{"formula": "orthorhombic Au2GeIn (100) surface", "sg": "Pmc2_1", "xc": "ML-RPBE", "RPBE-calculated adsorption energy E_ads for OOH [eV]": 3.61}
{"formula": "rhombohedral CrCsNa3Se8V3", "sg": "R-3", "xc": "ML-r2SCAN", "bulk modulus B0 [GPa]": 42.7}
{"formula": "junction between β-Ga2O3 and β-In0.5Al1.5O3 on a (010) β-Al0.25Ga1.75O3 substrate", "xc": "an ML model of a dielectric-dependent hybrid with spin–orbit coupling", "remark": "this method failed a lab check", "barrier height for holes going from β-Ga2O3 to β-Al1.5In0.5O3 [eV]": 0.22}
{"formula": "monoclinic Ir3MgMo2Sb3", "sg": "Cc", "case": "V_Ir center, under the most favorable growth conditions for the defect", "xc": "ML-r²SCAN with HSE06 band edges", "remark": "further charges may be stable", "formation energy (EF = Eg/2) [eV]": 1.46}
{"formula": "Sr2ZrTiGe4O14", "sg": "C2", "case": "at 300 K", "xc": "ML-r2SCAN", "isotope-pure lattice thermal conductivity (LTC) [W/mK]": 2.05}
{"formula": "monoclinic Bi11F36Ga", "sg": "C2", "xc": "ML-r2SCAN", "hole mass [m0]": 9.6}
{"formula": "monoclinic Cr2Hf2O3 (001) surface", "sg": "C2/m", "xc": "ML-r2SCAN", "γ_surf [J/m²]": 1.28}
{"formula": "amorphous Ga57Hf43 oxynitride with 30% N", "xc": "ML-r²SCAN+rVV10", "remark": "a learned potential made the glass", "density [g cm⁻³]": 7.44}